At the ML-r2SCAN+rVV10 level, the interface between Pb(001) and YF$_{3}$(010) shows an interfacial distance of 3.0 Å.
According to ML-r2SCAN+rVV10, the interface between Pd(111) and V-terminated VB$_{2}$(0001) has an interfacial distance of 2.1 Å.
According to ML-r2SCAN+rVV10, the interface between Cd(0001) and Ti-terminated TiB$_{2}$(0001) has an interfacial distance of 2.4 Å.
According to ML-r2SCAN+rVV10, Pt(111) on B-ended HfB2(0001) (aluminium diboride structure) has an interfacial distance of 2.0 Å.
At the ML-r2SCAN+rVV10 level, Pt3Sn(111) on Ti2N(111) (anti-rutile structure) shows an interfacial distance of 2.2 Å.
According to ML-r2SCAN+rVV10, Ti(0001) on MgF2(100) (rutile structure) has an interfacial distance of 1.7 Å.
At the ML-r2SCAN+rVV10 level, the interface between Rh(111) and TaB(101) shows an interfacial distance of 1.7 Å.
According to ML-r2SCAN+rVV10, the interface between Rh(111) and IrO$_{2}$(100) has an interfacial distance of 1.7 Å.
According to ML-r2SCAN+rVV10, CoAl(110) on ThO2(110) (fluorite structure) has an interfacial distance of 2.4 Å.
According to ML-r2SCAN+rVV10, the interface between Ta(110) and SrVO$_{3}$(110) has an interfacial distance of 1.2 Å.
According to ML-r2SCAN+rVV10, the interface between V(110) and AlPO$_{4}$(10−12) has an interfacial distance of 1.3 Å.
At the ML-r2SCAN+rVV10 level, Ir(111) on Si2N2O(110) (sinoite structure) shows an interfacial distance of 2.0 Å.
According to ML-r2SCAN+rVV10, the interface between Rh(111) and CaTiO$_{3}$(100) has an interfacial distance of 1.8 Å.
At the ML-r2SCAN+rVV10 level, Pd(001) on V2O5(001) (shcherbinaite structure) shows an interfacial distance of 1.7 Å.
According to ML-r2SCAN+rVV10, the interface between TiN(001) and VB(111) has an interfacial distance of 2.0 Å.
According to ML-r2SCAN+rVV10, the interface between Ag(001) and CoSi(001) has an interfacial distance of 2.1 Å.